Machine-learning estimates, not calculations

{"compound": "GaN (gallium(III) nitride)", "system": "C in an interstitial position next to F in an interstitial position (C_i–F_i)", "method": "ML-predicted hybrid DFT (HSE06)", "complex binding energy (C_i^{+1} + F_i^{-1} → (C_i-F_i)^{0}, isolated defects minus complex) [eV]": 1.53}
{"compound": "CuAu-I ordered GaInAs2", "system": "K-for-In substitution next to a Zr-for-Ga substitution (K_In–Zr_Ga), ordered alloy", "method": "ML-hybrid DFT (HSE06)", "complex binding energy (K_In^{0} + Zr_Ga^{+1} → (K_In-Zr_Ga)^{+1}, isolated defects minus complex) [eV]": 0.15}
{"compound": "bixbyite indium(III) oxide", "system": "vacancy-assisted diffusion of substitutional Ga on In sites, q = -3", "method": "ML-estimated DFT (r2SCAN)", "migration barrier [eV]": 2.09}
{"compound": "bixbyite scandia", "system": "Be diffusing interstitially, q = +2", "method": "ML-estimated hybrid DFT (HSE06)", "migration barrier [eV]": 1.87}